Predictions of a model fitted to DFT

According to ML-r2SCAN+rVV10, C₁₃H₈NiN₇S (space group #11) has a hole effective mass of 6 mₑ.
According to ML-r2SCAN, a (100)-oriented surface of LiTbS₄ (space group #125) (remark: 4f levels left out) has an ionization potential of 5.2 eV.
According to ML-r2SCAN+rVV10 with HSE06 band edges, Fm-3m LiI(110) on P-3m1 HfS2(0001) has a VBO (LiI − HfS₂) of 0.6 eV.
According to ML-r2SCAN, Cr₂NbO₅ (space group #12) has an estimated energy band gap of 0.4 eV.
At the ML-r2SCAN on a learned potential's paths level, aluminum vacancy migration in AlNO₄ (space group #13) (ion charge: 3, path: the easiest) shows a diffusion energy barrier of 1.7 eV.
According to ML-r2SCAN, a (103)-oriented surface of Al₂Au (space group #139) has a surface energy per unit area of 1.0 J/m².
At the ML-r2SCAN level, the SiGe(110)/YSb interface shows an interfacial energy γ of 0.9 J/m².
According to ML-r2SCAN+rVV10 with HSE06 band edges, the P4/nmm NdSF(001)/F4̄3m GaAs(110) interface (remark: 4f levels left out) has a VBO (NdSF − GaAs) of -2.1 eV.
At the ML-r2SCAN level, the (001) surface of PaSn (space group Immm) shows a *NH₃ adsorption energy ΔE from r2SCAN of -0.8 eV.
At the ML-r2SCAN+rVV10 level, In3Ge6As11 (space group F-43m) shows a bulk modulus K of 57 GPa.
According to ML-r2SCAN with hybrid band edges, the GaN/Ca₀.₇Si₀.₃O₀.₉₅N₀.₂₄ interface (remark: a learned potential made the glass; this method failed a lab check) has a CBO (Ca₀.₇Si₀.₃O₀.₉₅N₀.₂₄ − GaN) of 1.6 eV.
According to ML-r2SCAN, CsKPo (space group #62) has an ε_∞ (r2SCAN) of 4.1.
At the ML-HSE06 level, Rb₄CuAgP₂ (space group #12) shows a high-frequency dielectric constant of 5.5.
At the ML-r2SCAN with HSE06 band edges level, zirconium substituting for oxygen (ZrO) in Mg₄SrO₅ (space group #12) (remark: further charges may be stable) shows an acceptor ionization energy (-1/0) of 4.3 eV.
At the ML-r2SCAN level, V₁₀Cr₅Si₃Se₁₂ (space group #87) shows an estimated energy band gap of 0.0 eV.
At the ML-r2SCAN+rVV10 level, the P6̄m2 WN(0001)/P6̄m2 WC(101̄0) interface (remark: this method failed a lab check) shows an interface separation energy of 6.6 J/m².
At the ML-r2SCAN with hybrid band edges level, the 4H-SiC/Al₀.₉Dy₀.₁O₀.₉₁N₀.₃₉ interface (remark: a learned potential made the glass; this method failed a lab check; 4f levels left out) shows a CBO (Al₀.₉Dy₀.₁O₀.₉₁N₀.₃₉ − 4H-SiC) of 0.6 eV.
At the ML-r2SCAN level, a (0001)-oriented surface of SmY₃Ti₄O₁₄ (space group #166) (remark: 4f levels left out) shows an ionization potential of 6.6 eV.
According to ML-r2SCAN, Hf3Zr8Nb6Zn22 (space group P-3) has a plasma frequency of 1.9 eV.
According to ML-r2SCAN+rVV10, RbPb₂Cl₅ (space group #140) (remark: without LO-TO splitting) has a highest-frequency Γ mode without LO–TO splitting of 216 cm^-1.
According to ML-r2SCAN, CaPbTeO₆ (space group #149) has an average LTC at room temperature excluding isotope scattering, from r2SCAN Boltzmann transport calculations of 7 W/m-K.
According to ML-r2SCAN+U, a (011̄)-oriented surface of Mg₂MnMoO₆ (space group #1) has an ionization potential of 5.4 eV.
At the ML-r2SCAN level, the GaAs(110)/VSi₂ interface shows an interfacial energy γ of 1.6 J/m².
At the ML-r2SCAN level, a neutral calcium monovacancy (VCa) in Ca₂MgNi₉ (space group #166) (Ca-rich) shows a ΔE_f of 2.5 eV.